Estimates for ideal, clean interfaces

[ML-estimated r2SCAN+rVV10] RhSi (100) (P213) grown on TiAl3 (112) (I4/mmm): work of separation per unit area = 2.87 J/m2